Estimates, from a fitted model

Columns: ML-estimated lattice constant a [ångströms]; ML-estimated heat conductivity [W/(m K)]
KGdMg2 [R-3m, #166]: 6.82 8.2
MgAlTe [F-43m, #216]: 5.229 15.1
MgMo3I7 [Pn-3, #201]: 12.87 0.92
Li2NaAlF6 [R-3m]: 6.81 3.05
DyMnSbO [P4/nmm]: 4.092 3.23
Ba2Na3NO6 [P-62m, #189]: 7.33 1.29
Nd0.9Pr0.1ClO [P4/nmm, #129]: 4.462 2.11
SbCoPd4 [F-43m]: 4.318 22.8
GdMg2Pt9 [P6_3/mmc, #194]: 4.820 19.7
Nd3Cu8In4 [P6_3mc, #186]: 6.49 24.3
ErAl7.2Os1.8Fe4Si6 [P42/nmc]: 7.74 3.93
Ho3B10Co29Si4 [P4/nmm]: 11.47 9.1
EuBr3 [P6_3/m, #176]: 7.78 1.14
Au0.01B0.99V2 [I4/mcm, #140]: 5.625 48.6
Ni0.19Cu0.81 [Fm-3m, #225]: 4.312 192
Zn3Ag2Ge2S8 [I-43d]: 6.48 0.98